Estimates for ideal, clean interfaces

We ran ML-predicted r2SCAN+rVV10 on Fd-3m HfMo2(100) on Fm-3m La(100) and found that its interfacial work of separation is 3.58 J/m^2. We ran ML-predicted r2SCAN+rVV10 on a cubic BaSe(100)/orthorhombic GeS(001) stack and found that its interfacial work of separation is 0.32 J/m^2. When a tetragonal Ti₄O₅(001)/PbFCl-type LaSF(001) stack is calculated with ML-predicted r2SCAN+rVV10 (remark: this method failed a lab check: work of separation), the interfacial work of separation is 1.02 J/m^2. When Pm-3m RuAl(100) on I-4 Zr3Te(110) is calculated with ML-predicted r2SCAN+rVV10, the interfacial work of separation is 5.79 J/m^2. We ran ML-predicted r2SCAN+rVV10 on a hexagonal NbN(101̄0)/orthorhombic ZrPtGe(101) stack and found that its interfacial work of separation is 2.17 J/m^2. When a TaN(101̄0) (P6̄m2)/cubic RuAl(111) stack is calculated with ML-predicted r2SCAN+rVV10, the interfacial work of separation is 3.08 J/m^2. When a cubic GaSb(110)/rhombohedral NaHoS₂(101̄4) stack is calculated with ML-predicted r2SCAN+rVV10, the interfacial work of separation is 0.35 J/m^2. When Ag(001) on AlF3(01−12) (rhombohedral trifluoride structure) is calculated with ML-predicted r2SCAN+rVV10 (remark: this method failed a lab check: a work of adhesion's change between two substrates), the interfacial work of separation is 0.33 J/m^2. When a ζ-Fe2N-type W₂C(010)/hexagonal ScB₂(112̄0) stack is calculated with ML-predicted r2SCAN+rVV10, the interfacial work of separation is 4.82 J/m^2. When a trigonal PtSe₂(0001)/pyrite-type PdSb₂(110) stack is calculated with ML-predicted r2SCAN+rVV10, the interfacial work of separation is 0.7 J/m^2. We ran ML-predicted r2SCAN+rVV10 on a D03-ordered Fe₃Al(100)/tetragonal YB₄(110) stack and found that its interfacial work of separation is 4.32 J/m^2. When an orthorhombic TlF₃(010)/tetragonal MgF₂(110) stack is calculated with ML-predicted r2SCAN+rVV10, the interfacial work of separation is 0.68 J/m^2. We ran ML-predicted r2SCAN+rVV10 on the B-type pentoxide-type Ta₂O₅(111)–Na(110) interface (remark: this method failed a lab check: a work of adhesion's change between two substrates) and found that its interfacial work of separation is 1 J/m^2. When P4/mmm TiAl(101) on I4/mmm Y2BiO2(101) is calculated with ML-predicted r2SCAN+rVV10, the interfacial work of separation is 1.61 J/m^2. We ran ML-predicted r2SCAN+rVV10 on an antiperovskite Ti₃AlC(111)/cubic LaH₂(111) stack and found that its interfacial work of separation is 2.38 J/m^2. When a trigonal TiSe₂(0001)/pyrochlore Bi₂Ir₂O₇(100) stack is calculated with ML-predicted r2SCAN+rVV10, the interfacial work of separation is 0.55 J/m^2. When a hexagonal TaS₂(0001)/monoclinic Zn₂V₂O₇(110) stack is calculated with ML-predicted r2SCAN+rVV10 (remark: this method failed a lab check: work of separation), the interfacial work of separation is 0.27 J/m^2. We ran ML-predicted r2SCAN+rVV10 on an orthorhombic RuAs₂(101)/cubic ScPtSb(100) stack and found that its interfacial work of separation is 2.22 J/m^2. We ran ML-predicted r2SCAN+rVV10 on an orthorhombic CrB(021)/tetragonal Dy₂O₂Te(101) stack (remark: this method failed a lab check: work of separation) and found that its interfacial work of separation is 2.15 J/m^2. When the matlockite-type BiOCl(001)–Cu(001) interface is calculated with ML-predicted r2SCAN+rVV10 (remark: this method failed a lab check: a work of adhesion's change between two substrates), the interfacial work of separation is 0.56 J/m^2. When C2/c SrAl4O7(110) on P-3m1 ThCu2P2(0001) is calculated with ML-predicted r2SCAN+rVV10, the interfacial work of separation is 1.02 J/m^2. When P-6m2 WC(10-10) on P21/m Ir4Si5(001) is calculated with ML-predicted r2SCAN+rVV10, the interfacial work of separation is 3.67 J/m^2. We ran ML-predicted r2SCAN+rVV10 on a chalcopyrite MgGeAs₂(001)/orthorhombic Ba₂PdF₆(100) stack and found that its interfacial work of separation is 1.33 J/m^2. We ran ML-predicted r2SCAN+rVV10 on an orthorhombic InSbS₃(001)/cubic Na₂S(111) stack and found that its interfacial work of separation is 0.35 J/m^2. When a face-centered cubic Ag(100)/rhombohedral LaAlO₃(011̄2) stack is calculated with ML-predicted r2SCAN+rVV10 (remark: this method failed a lab check: work of separation), the interfacial work of separation is 0.85 J/m^2. We ran ML-predicted r2SCAN+rVV10 on P-3m1 PtSe2(0001) on Pnma Ir2Si(100) and found that its interfacial work of separation is 1.76 J/m^2. We ran ML-predicted r2SCAN+rVV10 on a hexagonal NbN(101̄0)/A15 W(110) stack and found that its interfacial work of separation is 3.98 J/m^2. When Pm-3m CoAl(110) on P63/mcm Hf5Si3(10-10) is calculated with ML-predicted r2SCAN+rVV10, the interfacial work of separation is 4.1 J/m^2. We ran ML-predicted r2SCAN+rVV10 on a cubic CuI(100)/cubic LuNiSb(110) stack and found that its interfacial work of separation is 1.04 J/m^2. We ran ML-predicted r2SCAN+rVV10 on P63/mmc Zn(0001) on P4/nmm CuMnAs(001) and found that its interfacial work of separation is 2.47 J/m^2. When a B35 CoSn(0001)/rhombohedral NaScO₂(0001) stack is calculated with ML-predicted r2SCAN+rVV10 (remark: this method failed a lab check: work of separation), the interfacial work of separation is 0.69 J/m^2. We ran ML-predicted r2SCAN+rVV10 on a wurtzite-stannite Cu₂HgSiSe₄(010)/hexagonal LaSeF(101̄0) stack and found that its interfacial work of separation is 0.3 J/m^2.